Values estimated by a neural network (not calculations)

MnCo5Ga4 in R-3m | ML-r2SCAN (remark: probably metallic, and in good metals electrons carry most of the heat) | amorphous limit of the lattice thermal conductivity: 1.28 W m⁻¹ K⁻¹
MnFe6As in P4/mmm | ML-r2SCAN | ε2^inter(3 eV): 15.1
Y₃NiZn₃Ge₂ in R3m | ML-r2SCAN | unscreened Drude plasma frequency ħω_p: 2.78 eV
UMnC₂ in P4/nmm | ML-r2SCAN | largest local moment: 2.79 Bohr magnetons
Ce₆SnGa₃S₂ in P-31m | ML-r²SCAN+rVV10 | Poisson's ratio: 0.258
Sc2Ga3Cu7Pt6 in P-4m2 | ML-r2SCAN | DOS at the Fermi level: 0.328 per eV per atom
ZnTlBi in P4/nmm | ML-r²SCAN+rVV10 | magnetic moment per atom: 0.000 Bohr magnetons per atom
GaCuAgGe2Rh3 in P4/mmm | ML-r2SCAN | heat of formation with spin-orbit effects included: -0.29 eV/atom